Estimates for ideal, clean interfaces

ML-r²SCAN+rVV10 predicts that Ca(111) on Ti-ended TiB2(0001) (aluminium diboride structure) (remark: this method has passed no lab check, and failed one on pairs that react) has a work of separation of 2.21 J/m². ML-r²SCAN+rVV10 gives Pt(100) (Fm3̄m) with a Zr₅Te₆(101̄0) (P3̄m1) overlayer a work of separation of 3.52 J/m². ML-r²SCAN+rVV10 gives Fm-3m PtIn2(111) on Fm-3m YP(100) a work of separation of 1.2 J/m². ML-r²SCAN+rVV10 predicts that LuRh₂(111) (Fd3̄m) with a Ni₃C(011̄2) (R3̄c) overlayer has a work of separation of 4.41 J/m².